None of the values below was calculated or measured; each is a machine-learned estimate of what the named method would yield. Some random noise has been added.

In the ML-predicted HSE06 description of the nearest-neighbour configuration of B at an interstitial site and substitutional Mn on the Si site in SiGe, ordered as zinc blende (the real alloy is random), the binding energy (drop in energy from two distant neutral defects to one neutral pair) is 3.7 eV.
The ML-predicted HSE06 pair binding energy for the Hf_i defect and the W_i defect side by side in SiGe, ordered as zinc blende (the real alloy is random) (remark: all defects neutral) is 0.9 eV.
In this work, the interstitial trapping energy (energy before capture minus energy after, neutral charge states throughout) for a single S3V defect in silicon with the Ni interstitial attached at the ML-predicted HSE06 level is about 1.5 eV.
Modelling substitutional Mg on the Si site and the C interstitial on neighbouring sites in Si with ML-predicted HSE06, one finds that the pairing energy (isolated neutral defects minus neutral pair, positive if bound) is about 2.12 eV.
The ML-predicted HSE06 number for the neutral-state binding energy of Ge (Fd-3m) with the W_Ge substitutional defect sitting right next to substitutional Fe is 1.70 eV.
Applied to the As2SiV cluster in germanium, ML-predicted HSE06 gives the total neutral-cluster binding energy as 2.7 eV.
According to ML-predicted HSE06, the neutral-pair binding energy (positive when the pair is more stable than its separate neutral parts) for substitutional Sb on the Si site next to the Pd interstitial in Si (Fd-3m) equals 0.0 eV.
The entry for the Sc_i defect trapped by a monovacancy with four Se substituted in its first shell in silicon (remark: all defects neutral) records the ML-predicted HSE06 binding energy of the added interstitial as 1.4 eV.
The short answer is that the ML-predicted HSE06 pair binding strength (energy by which the neutral pair lies below its separate neutral constituents) for a single Al atom replacing Si adjacent to a single Ni interstitial in silicon is 1.6 eV.
For reference, the ML-predicted HSE06 binding energy (separated minus paired, all defects neutral) for a complex of the Ta_i defect and one F atom in place of a host Si atom at nearest-neighbour separation in Si (Fd-3m) is 2.8 eV.
Q: What is the ML-predicted HSE06 overall cluster binding energy (all species neutral, positive when more stable than the fully separated parts) for the Sn2GeV cluster in silicon? A: 2.18 eV.
The ML-predicted HSE06 pair binding strength (energy by which the neutral pair lies below its separate neutral constituents) for N at a site normally held by Si in the first coordination shell of vanadium at a site normally held by Ge in SiGe, ordered as zinc blende (the real alloy is random) is about 2.3 eV.
Next is a single Nb interstitial attached to the Be3V complex in Ge (Fd-3m), where ML-predicted HSE06 puts the incremental binding energy (separate cluster and interstitial minus the combined complex, all neutral) at about 1.7 eV.
ML-predicted HSE06 | the dopant-decorated vacancy Se4V in Si after capturing the Li interstitial | trap binding energy (last interstitial only, all species neutral, positive if trapped) | 1.14 eV
For Ru on a host lattice site paired with an interstitial H atom at nearest-neighbour distance in Ge, the ML-predicted HSE06 pair binding strength (energy by which the neutral pair lies below its separate neutral constituents) is about 2.2 eV.
Q: What is the ML-predicted HSE06 vacancy-dopant cluster binding energy (amount by which the neutral cluster lies below all its isolated neutral parts) for a single Se2Bi2V defect in Ge? A: 7.6 eV.
ML-predicted HSE06 predicts the pair binding energy for the Ba-on-Si substitution directly beside one Cd atom in place of a host Si atom in SiGe, ordered as zinc blende (the real alloy is random) (remark: all defects neutral) to be about 0.5 eV.
